# Properties predicted by machine learning for possibly hypothetical materials (not calculations)

At the ML-r²SCAN level, ordered Zr0.25Ti0.75Pd3 (P4/mmm, #123) shows a bulk modulus of elasticity of 195 GPa.

At the ML-r²SCAN level, Y3Ta3Nb2GaIr6 (P-3m1, #164) shows a bulk modulus of elasticity of 181 GPa.

At the ML-r²SCAN level, Sc5FeMn4 (P4/n, #85) shows a bulk modulus of elasticity of 61 GPa.

At the ML-r²SCAN level, Mg3AlIn6Cu (C2/m) shows a bulk modulus of elasticity of 49 GPa.

At the ML-r²SCAN level, ZnP64 (P-43m, #215) shows a bulk modulus of elasticity of 28 GPa.

According to ML-r²SCAN+rVV10, SrSc2S4 (Cmcm, #63) has a bulk modulus of elasticity of 77 GPa.

At the ML-r²SCAN level, Sr12Bi3BO20 (P21/c) shows a bulk modulus of elasticity of 88 GPa.

According to ML-r²SCAN, Li2UO2(As2O7) (Pna21) has a bulk modulus of elasticity of 43 GPa.

At the ML-r²SCAN level, CaCdAgPd (P222_1, #17) shows a bulk modulus of elasticity of 66 GPa.

According to ML-r²SCAN, Sc5SeO4 (I4/m, #87) has a bulk modulus of elasticity of 154 GPa.

According to ML-r²SCAN, WGa3 (P4/mmm, #123) has a bulk modulus of elasticity of 141 GPa.

At the ML-r²SCAN level, Y3Pt4In7 (C2/m, #12) shows a bulk modulus of elasticity of 99 GPa.

At the ML-r²SCAN level, Ir7Zn5B3 (Pmma, #51) shows a bulk modulus of elasticity of 241 GPa.

At the ML-r²SCAN level, Sr3La6Pd2WN3 (P-6m2, #187) shows a bulk modulus of elasticity of 51 GPa.

According to ML-r²SCAN, Fe4SiBi2 (I4/mcm) has a bulk modulus of elasticity of 72 GPa.

At the ML-r²SCAN level, LaFeSi3 (I4mm, #107) shows a bulk modulus of elasticity of 105 GPa.

According to ML-r²SCAN, Zr2NiSb3 (P-4m2, #115) has a bulk modulus of elasticity of 107 GPa.

At the ML-r²SCAN level, Mg4PtGa3 (P2_1/c, #14) shows a bulk modulus of elasticity of 65 GPa.

At the ML-r²SCAN level, KGd2InS4 (Cmcm, #63) shows a bulk modulus of elasticity of 41 GPa.

At the ML-r²SCAN level, Ba5O(PO4)3 (P6_3/m, #176) shows a bulk modulus of elasticity of 67 GPa.

According to ML-r²SCAN, Nb2HfAu4Zn (R-3m, #166) has a bulk modulus of elasticity of 165 GPa.

At the ML-r²SCAN level, HfMoB2 (Amm2, #38) shows a bulk modulus of elasticity of 261 GPa.

At the ML-r²SCAN level, Sc2Ti13Ge3As3C3N4 (I4/mmm, #139) shows a bulk modulus of elasticity of 163 GPa.

At the ML-r²SCAN level, CrPt4 (I4/m) shows a bulk modulus of elasticity of 239 GPa.